| Formula | Theory | Remark | Work of separation [J/m²] |
|---|---|---|---|
| 2L-CdI2O6 | ML-r2SCAN+rVV10 | this method failed a lab check | 0.789 |